Calculated results with some random noise added

{"formula": "zinc-blende ZnS", "sg": "F-43m", "case": "silver–vacancy defect pair (Ag_Zn–V_S)", "xc": "approximate hybrid DFT (HSE06)", "binding energy (positive if they attract) (between neutral defects) [eV]": 1.46}
{"formula": "c-silicon", "case": "gold–silicon defect pair (Au_Si–Si_i)", "xc": "approximate hybrid DFT (HSE06)", "binding energy (positive if they attract) (Au_Si(-1) + Si_i(0) → Au_Si–Si_i(-1)) [eV]": 3.28}
{"formula": "wurtzite AlN", "sg": "P63mc", "case": "Li on Al's site next to Li on Al's site", "xc": "approximate hybrid DFT (HSE06)", "remark": "Li_Al–Li_Al can rearrange into a lower defect", "binding energy (positive if they attract) (Li_Al(-1) + Li_Al(-1) → Li_Al–Li_Al(-2)) [eV]": -0.02}
{"formula": "β-Ga2O3", "sg": "C2/m", "case": "C on O's site next to Ca on Ga's site", "xc": "approximate hybrid DFT (HSE06)", "binding energy (positive if they attract) (Fermi level at the conduction band's bottom) [eV]": -1.02}
{"formula": "monoclinic hafnia", "sg": "P2_1/c", "case": "nitrogen–copper defect pair (N_O–Cu_i)", "xc": "approximate hybrid DFT (HSE06)", "binding energy (positive if they attract) (Fermi level at mid-gap) [eV]": 0.87}
{"formula": "β-Si3N4", "sg": "P63/m", "case": "P on Si's site next to interstitial H", "xc": "approximate hybrid DFT (HSE06)", "binding energy (positive if they attract) (Fermi level at mid-gap) [eV]": 0.54}
{"formula": "alpha-quartz silica", "case": "carbon–fluorine defect pair (C_Si–F_i)", "xc": "approximate hybrid DFT (HSE06)", "remark": "C_Si–F_i(0) can rearrange into a lower defect; C_Si–F_i can rearrange into a lower defect; F_i can rearrange into a lower defect", "binding energy (positive if they attract) (Fermi level at mid-gap) [eV]": -0.46}
{"formula": "tetragonal SrTiO3", "sg": "I4/mcm", "case": "vacancy of O next to a vacancy of O", "xc": "approximate hybrid DFT (HSE06)", "remark": "sensitive to the host's soft mode; the perfect host can distort, which the reference lacks; v_O–v_O(+4) may not be converged", "binding energy (positive if they attract) (v_O(+2) + v_O(+2) → v_O–v_O(+4)) [eV]": -0.36}
{"formula": "α-gallium nitride", "case": "fluorine–hydrogen defect pair (F_i–H_i)", "xc": "approximate hybrid DFT (HSE06)", "remark": "F_i–H_i can rearrange into a lower defect; F_i can rearrange into a lower defect", "binding energy (positive if they attract) (F_i(0) + H_i(+1) → F_i–H_i(+1)) [eV]": 0.7}
{"formula": "cubic Y2O3", "sg": "Ia-3", "case": "Al on Y's site next to Si on Y's site", "xc": "approximate hybrid DFT (HSE06)", "binding energy (positive if they attract) (Al_Y(+1) + Si_Y(+1) → Al_Y–Si_Y(+2)) [eV]": 1}
{"formula": "zinc-blende gallium phosphide", "sg": "F-43m", "case": "nitrogen–nitrogen defect pair (N_P–N_P)", "xc": "approximate hybrid DFT (HSE06)", "binding energy (positive if they attract) (between neutral defects) [eV]": -0.78}
{"formula": "diamond-cubic germanium", "case": "arsenic–phosphorus defect pair (As_Ge–P_Ge)", "xc": "approximate hybrid DFT (HSE06)", "binding energy (positive if they attract) (Fermi level at the valence band's top) [eV]": -0.99}
{"formula": "monoclinic ZrO2", "sg": "P21/c", "case": "Ge on Zr's site next to Ti on Zr's site", "xc": "approximate hybrid DFT (HSE06)", "binding energy (positive if they attract) (between neutral defects) [eV]": -0.32}
{"formula": "4H-silicon carbide", "case": "beryllium–gallium defect pair (Be_Si–Ga_Si)", "xc": "approximate hybrid DFT (HSE06)", "binding energy (positive if they attract) (between neutral defects) [eV]": 0.25}
{"formula": "hafnium silicate (HfSiO4)", "sg": "I4_1/amd", "case": "lanthanum–phosphorus defect pair (La_Hf–P_Si)", "xc": "approximate hybrid DFT (HSE06)", "binding energy (positive if they attract) (Fermi level at mid-gap) [eV]": 0.12}
{"formula": "alpha-aluminum oxide", "case": "germanium–zirconium defect pair (Ge_Al–Zr_Al)", "xc": "approximate hybrid DFT (HSE06)", "binding energy (positive if they attract) (Ge_Al(-1) + Zr_Al(+1) → Ge_Al–Zr_Al(0)) [eV]": 1.62}